Estimates from a network trained on simulations (not first-principles results)

Q: What does ML-r²SCAN give for TaVNi$_2$B$_2$ (space group Pmn2$_1$)?
A: The unscreened plasma energy of free electrons is 2.5 eV.

Task: estimate the ML-r²SCAN result for Ni$_2$SnAgP (space group P4/mmm).
Answer: unscreened plasma energy of free electrons 4.5 eV

Task: estimate the ML-r²SCAN result for NbMnRuAu (space group F$\bar{4}$3m).
Answer: unscreened plasma energy of free electrons 2.5 eV

Q: What does ML-r²SCAN give for ScRh6In (space group P4/mmm)?
A: The unscreened plasma energy of free electrons is 4.7 eV.

Task: estimate the ML-r²SCAN result for Cu$_4$AgSn (space group F$\bar{4}$3m).
Answer: unscreened plasma energy of free electrons 6.7 eV

Q: What does ML-r²SCAN give for Hf$_3$In$_2$Ga (space group P4/mmm)?
A: The unscreened plasma energy of free electrons is 4.8 eV.

Task: estimate the ML-r²SCAN result for Ba$_2$HfAu$_6$Ga (space group R$\bar{3}$m).
Answer: unscreened plasma energy of free electrons 3.3 eV

Task: estimate the ML-r²SCAN result for Ru$_2$Sc (space group I4/mmm).
Answer: unscreened plasma energy of free electrons 5.1 eV

Task: estimate the ML-r²SCAN result for Ti$_{10}$CAl$_6$ (space group P$\bar{3}$1m).
Answer: unscreened plasma energy of free electrons 2.2 eV

Task: estimate the ML-r²SCAN result for AgRh2Se4 (space group Fd-3m).
Answer: unscreened plasma energy of free electrons 2.2 eV

Q: What does ML-r²SCAN give for La$_2$Rh$_4$PdSb$_3$ (space group P$\bar{4}$m2)?
A: The unscreened plasma energy of free electrons is 2.9 eV.

Task: estimate the ML-r²SCAN result for Mg$_6$TiMn$_4$Al$_{18}$Sn$_3$ (space group P4/mmm).
Answer: unscreened plasma energy of free electrons 3.0 eV

Task: estimate the ML-r²SCAN result for Sr$_2$HfGe (space group Amm2).
Answer: unscreened plasma energy of free electrons 2.1 eV

Task: estimate the ML-r²SCAN result for Bi3Zn3N (space group Fd-3m).
Answer: unscreened plasma energy of free electrons 3.1 eV

Task: estimate the ML-r²SCAN result for VMn$_6$Al$_5$ (space group Immm).
Answer: unscreened plasma energy of free electrons 4.1 eV

Task: estimate the ML-r²SCAN result for Mg$_5$Zn$_2$Fe (space group I4/mmm).
Answer: unscreened plasma energy of free electrons 5.0 eV